Estimated by a model fitted to DFT

Crystal, Method, Interface separation energy [J/m2]
tetragonal WB(001)/cubic NdSe(100) interface, ML-predicted r2SCAN+rVV10, 2.11
Pnma IrGe(011) on P63/mmc Tc(0001), ML-predicted r2SCAN+rVV10, 3.51